Estimates for ideal, clean interfaces

| Formula | Theory | Remark | Work of separation [J m-2] |
|---|---|---|---|
| P4₁32 Nb₃Al₂C(110)/Pm3̄m Ni₃Si(100) interface | surrogate r²SCAN+rVV10 | - | 4.64 |
| Pm-3m TmAu(110) on P4/mbm Mo3B2(201) | surrogate r²SCAN+rVV10 | - | 3.29 |
| P6₃/mcm Zr₅Si₃(101̄1)/P6₃/mmc Dy(0001) interface | surrogate r²SCAN+rVV10 | - | 2.73 |
| Pm-3m VIr3(100) on P63/m Nb3Te4(10-10) | surrogate r²SCAN+rVV10 | - | 2.61 |
| R3̄m BaGeF₆(112̄0)/I4̄2d CuAlS₂(101) interface | surrogate r²SCAN+rVV10 | - | 0.41 |
| Im3̄m Cs(110)/Fm3̄m CoSi₂(111) interface | surrogate r²SCAN+rVV10 | - | 1.15 |
| Fm3̄m Pt(111)/C2/m TaTe₂(201̄) interface | surrogate r²SCAN+rVV10 | - | 1.58 |
| Be(0001) coating on Si-terminated V₃Si(111) | surrogate r²SCAN+rVV10 | this method has passed no lab check, and failed one on pairs that react | 3.32 |
| Zn(0001) coating on NbB(010) | surrogate r²SCAN+rVV10 | this method has passed no lab check, and failed one on pairs that react | 3.2 |
| TiAl(101) coating on Ta-terminated Ta₂N(101̄1) | surrogate r²SCAN+rVV10 | this method has passed no lab check, and failed one on pairs that react | 4.15 |
| I4/m Zr₅Te₄(100)/F4̄3m GaAs(110) interface | surrogate r²SCAN+rVV10 | this method failed a lab check: work of separation | 0.89 |
| P4̄3m Cu₃VS₄(110)/Ia3̄ Ho₂O₃(110) interface | surrogate r²SCAN+rVV10 | - | 1.01 |
| C2/m Nb2Se(001) on Pnma TiB(001) | surrogate r²SCAN+rVV10 | - | 2.43 |
| Fm3̄m ZrN(100)/Cc BiScO₃(010) interface | surrogate r²SCAN+rVV10 | this method failed a lab check: work of separation | 2.49 |
| P-62m Yb3Si5(10-11) on F-43m CuI(110) | surrogate r²SCAN+rVV10 | this method failed a lab check: work of separation | 0.99 |
| I4/mcm Fe2B(001) on Im-3m Li(100) | surrogate r²SCAN+rVV10 | - | 2.85 |
| Fm-3m TbAs(100) on Fm-3m TiN(100) | surrogate r²SCAN+rVV10 | - | 1.17 |
| Pnma TiB(210) on Pm-3m TiRu(100) | surrogate r²SCAN+rVV10 | - | 5.47 |
| P6₃/mcm Ta₅N₆(101̄0)/Fm3̄m Cu(100) interface | surrogate r²SCAN+rVV10 | - | 3.62 |
| Ti(0001) coating on B-terminated MgB₂(101̄4) | surrogate r²SCAN+rVV10 | this method has passed no lab check, and failed one on pairs that react | 3.57 |
| P63/mcm Sc5Si3(0001) on Fm-3m Ag(111) | surrogate r²SCAN+rVV10 | - | 2.25 |
| I4/mcm V5Si3(100) on F-43m BAs(100) | surrogate r²SCAN+rVV10 | this method failed a lab check: work of separation | 3.73 |
| P6/mmm LaGa2(10-11) on Fm-3m SrF2(110) | surrogate r²SCAN+rVV10 | this method failed a lab check: work of separation | 0.69 |
| Pm-3m CoAl(110) on F-43m NiMnSb(111) | surrogate r²SCAN+rVV10 | - | 3.41 |
| Cmcm Nb2B3(111) on P63/mmc Zn(0001) | surrogate r²SCAN+rVV10 | - | 2.33 |
| Fm3̄m Ir(111)/P4/mmm Ca₃BN₃(110) interface | surrogate r²SCAN+rVV10 | this method failed a lab check: work of separation | 1.96 |
| I4̄ ZnGa₂Se₄(100)/Pna2₁ CdP₂(100) interface | surrogate r²SCAN+rVV10 | - | 0.29 |
| Cmcm ZrSi(111)/I4̄2d CuInS₂(101) interface | surrogate r²SCAN+rVV10 | this method failed a lab check: work of separation | 1.26 |
| P6̄m2 ZrTe(101̄1)/R3̄m PtCoO₂(011̄2) interface | surrogate r²SCAN+rVV10 | - | 2.87 |
| P6/mmm LaCu2(0001) on Fm-3m Na2Te(111) | surrogate r²SCAN+rVV10 | this method failed a lab check: work of separation | 0.6 |
| Pm-3n Nb3Te(110) on P63mc CdS(11-20) | surrogate r²SCAN+rVV10 | this method failed a lab check: work of separation | 2.36 |
| Im-3m Na(100) on Fm-3m BaSe(100) | surrogate r²SCAN+rVV10 | this method failed a lab check: work of separation | 0.29 |